Surrogate-model predictions for known or invented materials (not simulated directly)

With ML-r²SCAN, we obtain for a Zr$_3$Si$_2$/InP(001) Schottky junction a specific interface energy γ$_i$ of -0.22 J/m².

Calculations on a NiZn/AlN(000-1) Schottky junction with ML-r²SCAN yield a specific interface energy γ$_i$ of 1.97 J/m².

Calculations on a TiH$_2$/F-terminated diamond(111) Schottky junction with ML-r²SCAN yield a specific interface energy γ$_i$ of -4.55 J/m².

Calculations on an Y$_2$C/4H-SiC(000-1) Schottky junction with ML-r²SCAN yield a specific interface energy γ$_i$ of 0.98 J/m².

Calculations on a VIr/SiGe(001) Schottky junction with ML-r²SCAN yield a specific interface energy γ$_i$ of 0.63 J/m².

With ML-r²SCAN, we obtain for a TaC/InGaP$_2$(110) Schottky junction a specific interface energy γ$_i$ of 1.01 J/m².

Calculations on Y2C on Si(111) with ML-r²SCAN yield a specific interface energy γ$_i$ of -0.39 J/m².

With ML-r²SCAN, we obtain for ZrRu on ZnO(000-1) a specific interface energy γ$_i$ of -1.82 J/m².

Calculations on a HfIr$_3$/β-Ga$_2$O$_3$(001) Schottky junction with ML-r²SCAN yield a specific interface energy γ$_i$ of 0.98 J/m².

With ML-r²SCAN, we obtain for Y3Au2 on InGaP2(110) a specific interface energy γ$_i$ of -1.49 J/m².

With ML-r²SCAN, we obtain for an Au$_5$Sn/InGaP$_2$(001) Schottky junction a specific interface energy γ$_i$ of 0.26 J/m².

With ML-r²SCAN, we obtain for a TiAl$_2$/AlN(000-1) Schottky junction a specific interface energy γ$_i$ of 1.96 J/m².